Estimates for ideal, clean interfaces

Formula & Theory & Work of separation [J/m²] \\
\hline
nickel disilicide (111) [Fm$\bar{3}$m] on a Nb$_3$Te(111) [Pm$\bar{3}$n] substrate & ML-predicted r²SCAN+rVV10 & 3.51 \\